Learned estimates of DFT results for real and hypothetical materials (not simulated directly):

formula & symmetry & system & method & remark & result \\
\hline
triclinic LiBa4P3O12 & P-1 & - & ML-r²SCAN & - & εs 12 \\
AcIrSi3 & I4mm & (103) surface & ML-r²SCAN & - & specific surface energy 1.3 J/m^2 \\
amorphous Bi2O3–SrO (46 mol% Bi2O3, 54 mol% SrO) & - & - & ML-r²SCAN+rVV10 & a learned potential made the glass & mass density 6.8 g cm⁻³ \\
TmTl(111) on a K2Te(111) substrate & - & - & ML-r²SCAN+rVV10 & this method failed a lab check & W_sep 0.6 J/m^2 \\
MgIn2Se4 & R-3m & - & ML-HSE06 & - & optical dielectric constant 6.2 \\
amorphous Ge51Si10Se39 (at.%) & - & - & ML-r²SCAN & a learned potential made the glass & static relative permittivity 18 \\
interface between YSb and BAs(110) & - & - & ML-r²SCAN & - & interface energy per unit area 0.8 J/m^2 \\
tetragonal cesium molybdenum oxide Cs2Mo3O10 & P-4 & - & ML-r²SCAN & - & effective hole mass 21 m₀ \\
monoclinic silver palladium titanium oxide Ag3Pd3TiO8 & C2/m & - & ML-r²SCAN & - & heat of formation -0.9 eV/atom \\
Cmce P(010) on I-42d CuGaS2(101), fit 2 & - & - & ML-r²SCAN+rVV10 with HSE06 band edges & - & valence band discontinuity ΔEv (positive if higher in P) 1.0 eV \\
tetragonal Ba3Y2Mg3Al8Pd13 & P-4m2 & - & ML-r²SCAN & - & bulk modulus 68 GPa \\
ZrTc2Ge & Fm-3m & (100) surface & ML-r²SCAN & - & work function 3.7 eV \\